A fitted model's guesses for real and hypothetical materials (not first-principles results).

When the (103) surface of CaBe2P2 (I4/mmm) is calculated with an ML model of the study of adsorption in HSE06 (starting from r2SCAN's structures), the DFT-HSE06 adsorption energy of atomic oxygen is -0.1 eV. When the Co2CuGe(110) surface (Fm-3m) is calculated with an ML model of the study of adsorption in HSE06 (starting from r2SCAN's structures), the adsorption energy E_ads of COOH calculated with the HSE06 hybrid functional is -1.4 eV. We ran an ML model of the study of adsorption in HSE06 (starting from r2SCAN's structures) on the TaScMn2O6(110) surface (P1) and found that its DFT-HSE06 adsorption energy of atomic hydrogen is 0.5 eV. When the SnTi4Se8(0001) surface (R-3m) is calculated with ML-RPBE, the H adsorption energy (RPBE) is 0.6 eV. We ran an ML model of the study of adsorption in HSE06 (starting from r2SCAN+rVV10's structures) on the ordered CuSn0.25Ge0.75O3(0001) surface (R-3) and found that its DFT-HSE06 adsorption energy of atomic sulfur is 1.0 eV. When the PdNi3Sb8(110) surface (P2/m) is calculated with ML-RPBE, the N adsorption energy (RPBE) is 1.6 eV. We ran ML-r²SCAN on the MoV2NbMn2(100) surface (P4/nmm) and found that its energy of hydrogen adsorption with the regularized-restored SCAN (r²SCAN) functional is -1.0 eV. We ran an ML model of the study of adsorption in HSE06 (starting from r2SCAN's structures) on the Cu4Ni3Mn(100) surface (C2) and found that its adsorption energy E_ads of OH calculated with the HSE06 hybrid functional is -0.3 eV.